Estimates, from a fitted model

# ML-estimated a-axis lattice constant [Å]; ML-estimated isotropic shear modulus [gigapascals]; ML-estimated thermal conductivity [W/(cm K)]
In0.914Ag0.088Pd0.9581Rh0.0399 [Pm-3m] 4.195, 37.5, 0.321
ScBr [Pm-3m] 3.822, 21.9, 0.0237
HgPdPr [P-62m] 7.51, 25.3, 0.117
Ti6CoSiC4 [P63/mmc] 3.644, 131, 0.126
AgAl3Eu [I4mm] 4.391, 40.0, 0.289
CePd2Sn2 [P4/nmm] 4.561, 29.8, 0.165
Ho3Al3In2O12 [Ia-3d] 12.69, 88, 0.0497
CuGa0.63In0.37Se2 [I-42d] 5.723, 26.3, 0.0358
Ca3.29Tb0.71Bi3 [I-43d] 9.59, 24.5, 0.0108
Ru2Y3 [P4132] 8.69, 26.5, 0.0352
F6MgSn [R-3] 5.296, 29.6, 0.062
CaCo0.485V0.6Ni0.785As2 [I4/mmm] 3.969, 34.9, 0.092
LiMgPbAu [F-43m] 6.94, 23.3, 0.297
AgGe2Tb [P4/nmm] 4.386, 42.8, 0.175
AgPtS2 [P-3m1] 4.134, 20.8, 0.0294
Ce2InPd2 [P4/mbm] 7.70, 28.9, 0.093
La2Rh5S2Se [P4/mbm] 7.45, 46.1, 0.065
GaO [R-3m] 3.704, 40.8, 0.215
Sc0.8Nb0.2Co2 [P63/mmc] 5.813, 63, 0.146
BaAgBr4 [I4/mcm] 8.37, 8.4, 0.00498
Cs2HfO8V2 [I41/amd] 7.00, 25.4, 0.0179
CdGd4Ge [F-43m] 8.87, 28.0, 0.0139
Fe2SbP2 [P63/mmc] 5.059, 94, 0.067
Li2Mg2Si2Sr [R-3m] 4.505, 33.8, 0.0226
Ga12K2Te19 [R-3] 9.66, 13.2, 0.0112
EuHSe [P4/nmm] 4.368, 27.7, 0.0258
Mn0.03Cd1.206Fe0.804Mo2.98O8 [P63mc] 5.807, 55, 0.0371
CoTlYb [P-62m] 6.98, 28.9, 0.070
CsCd4P3 [P4/mmm] 4.327, 19.2, 0.0142
Pd0.9Ga0.1 [Fm-3m] 7.63, 49.4, 0.428
Er0.91Ti0.09FeSb [F-43m] 7.44, 45.1, 0.0214
Cr6PrSi6 [P6/mmm] 5.817, 113, 0.051